crystal; theory; remark; ideal work of separation [J m⁻²]
interface between scandium trialuminide (111) and nickel monosilicide (210) (MnP type); ML-r2SCAN+rVV10; this method failed a lab check; 2.6
interface between iridium(001) and tantalum hemicarbide (011̄2) (anti-CdI2 type); ML-r2SCAN+rVV10; this method failed a lab check; 5.3
interface between cadmium(0001) and yttrium hexaboride (111) (calcium hexaboride type); ML-r2SCAN+rVV10; this method failed a lab check; 0.9
Ni(001) on Sc2Si2O7(111) (thortveitite structure); ML-r2SCAN+rVV10; this method failed a lab check; 1.3
interface between gallium(010) and magnesium aluminate (001) (spinel type); ML-r2SCAN+rVV10; this method failed a lab check; 0.4
interface between lead(001) and niobium nitride (001) (rock salt type); ML-r2SCAN+rVV10; this method failed a lab check; 1.0
Pt3Sn(111) on N-ended TaN(0001) (tungsten carbide structure); ML-r2SCAN+rVV10; this method failed a lab check; 2.3
interface between copper(111) and magnesium gallate (001) (spinel type); ML-r2SCAN+rVV10; this method failed a lab check; 0.8
interface between rhenium(0001) and Si-terminated cobalt monosilicide (111) (FeSi type); ML-r2SCAN+rVV10; this method failed a lab check; 4.4
interface between cobalt(0001) and CoO-terminated PtCoO₂(011̄1) (delafossite type); ML-r2SCAN+rVV10; this method failed a lab check; 2.9
interface between copper(111) and titanium disilicide (010) (C54 structure); ML-r2SCAN+rVV10; this method failed a lab check; 3.1
interface between nickel(111) and lanthanum aluminate (101̄4) (rhombohedral perovskite type); ML-r2SCAN+rVV10; this method failed a lab check; 1.5